Learned estimates of DFT results (not simulated directly):

Compound, Symmetry, Case, Method, Remark, Result
rhombohedral Au₈Ag₂Ni, "R3m, #160", -, ML-r2SCAN, -, predicted Eg 0.00 eV
a-Hf₀.₃₉La₀.₃₅Al₀.₁₇Zr₀.₀₉O₁.₇₄, -, -, ML-r2SCAN, a learned potential made the glass, static dielectric constant 20.2
GaAs0.1875Sb0.8125/MgS0.5625Te0.4375 on GaSb(110), -, -, ML-HSE06 + SOC, this method failed a lab check, conduction band offset ΔEc (positive if lower in the first layer) 0.69 eV
orthorhombic PtW, "Pmma, #51", (100) facet, ML-RPBE, -, RPBE ΔE_ads(*H) -0.55 eV
YCuP₂Se₆ homobilayer, -, -, ML-r2SCAN+rVV10, this method failed a lab check, reversible work of separation per unit interface area 0.257 J m-2
Sn (100)/1L-BiOI contact, -, -, ML-r2SCAN+rVV10 with HSE06 band edges, this method failed a lab check, electron Schottky barrier -0.34 eV
P4/nmm SnO(001) on F-43m CdS(110), -, -, ML-r2SCAN+rVV10 with HSE06 band edges, -, valence band offset ΔEv (positive if lower in the substrate) 1.51 eV
triclinic LiKS₂O₇, "P1̄, #2", "neutral Li vacancy, Li-rich limit", ML-r2SCAN, -, E_f 6.40 eV
amorphous SiO2/HfO2 with an oxide layer of 50% B and 50% Tm, -, -, ML-r2SCAN, a learned potential made the glass; this method failed a lab check; the HfO2 is largely crystalline, Vt shift -0.191 V
amorphous SiO2/HfO2 with an oxide layer of 75% Ta and 25% B, -, -, ML-r2SCAN, a learned potential made the glass; this method failed a lab check; the HfO2 is largely crystalline, Vt shift -0.211 V
hexagonal GaNiTb, "P6̄2m, #189", -, ML-r2SCAN, -, intrinsic resistivity at 300 K 53 micro-ohm cm
YMn3Pt2Se, Cmme, -, ML-r2SCAN, -, predicted Eg 0.00 eV